The following values are all machine-learning estimates of the named functional's results, rather than calculations or measurements. Some random noise has been added.

We consider the (La_Mo–Ru_Mo) defect complex in 2H-MoS2 (P63/mmc), for which the estimated HSE06 binding energy of the complex (positive means attraction) for neutral defects is about 1.0 eV.
Estimated r²SCAN | substitutional bismuth on the Si site at the interface that SiGe(100) forms with amorphous Dy2O3 (remark: an idealized interface; a learned potential made the glass) | segregation energy (energy change on moving the dopant from inside the semiconductor to its most stable interface site) | about -0.47 eV
The estimated r2SCAN+rVV10 interfacial work of separation for CoAl(110) deposited over carbon at a dose of 3.8e14 cm^-2 on C54-structured TiSi2(001) (remark: this method has passed no lab check, and failed one on pairs that react) is 3.2 J m⁻².
Going by estimated HSE06, the pair binding energy for neutral pair from neutral constituents (energy released on pairing) for Mg on Ge's site next to interstitial Zr in rutile GeO2 (P42/mnm) should be about 7.45 eV.
The table lists the estimated HSE06 pair binding energy for neutral defects (energy cost of separating the pair) for the H_i–Ag_Si center in zinc-blende SiGe (F-43m, alloy in an ordered configuration) as 1.22 eV.
